{"formula": "VRh on GaN(0001)", "xc": "ML-r2SCAN with HSE06 band edges", "remark": "this method failed a lab check", "Schottky barrier Φ_n [eV]": 0.95}
{"formula": "NbSn2 on Si(111), with segregated N", "xc": "ML-r2SCAN with HSE06 band edges", "remark": "this method failed a lab check", "Schottky barrier Φ_n [eV]": 0.53}